Surrogate-model predictions

We ran ML-HSE06 hybrid DFT on the Ti(Zr)-Ti(Zr) associate in monoclinic zirconium dioxide (remark: shallow levels aren't counted) and found that its (-1/-2) level relative to the valence band maximum is 3.96 eV.

We ran ML-predicted HSE06 hybrid DFT on the Cd(Ga)-Mnᵢ associate in hexagonal gallium nitride (remark: shallow levels aren't counted) and found that its (+2/+1) level relative to the valence band maximum is 1.2 eV.

When C diffusing interstitially in zinc blende indium phosphide (2- charge state) is calculated with ML-r2SCAN meta-GGA, the migration barrier is 1.24 eV.

When the Ag(Si)-Ag(Si) associate in sinoite (disilicon dinitride oxide) is calculated with ML-predicted HSE06 hybrid DFT (remark: shallow levels aren't counted), the donor ionization energy (+1/0) is 6.21 eV.